ML estimates for real and hypothetical materials (not simulated directly):

With ML-r²SCAN+rVV10, we obtain for the (0001) surface of Rb2AsS (P-3m1) an ionization potential (IP) of 2.0 eV.
Calculations on the (0001) surface of NaCoMn2O6 (P-31m) with ML-r²SCAN+U yield an ionization potential (IP) of 4.8 eV.
Calculations on Rb₂MgGeTe₄ (110) (No. 121) with ML-r2SCAN yield an ionization potential (IP) of 3.3 eV.
With ML-r²SCAN+rVV10, we obtain for the (010) surface of Y2CuTiS5 (Cmc21) an ionization potential (IP) of 4.9 eV.
Calculations on the (100) surface of As2Cl4 (P-1) with ML-r2SCAN yield an ionization potential (IP) of 6.7 eV.
Calculations on Zn₂Ga₂Fe₄Cl₄O₉ (11-1) (No. 13) with ML-r²SCAN+U yield an ionization potential (IP) of 6.7 eV.
Calculations on HfOTe (001) (No. 129) with ML-r²SCAN+D4 yield an ionization potential (IP) of 5.4 eV.
With ML-r²SCAN+rVV10, we obtain for NaLiBeSiTe₄ (010) (No. 7) an ionization potential (IP) of 5.3 eV.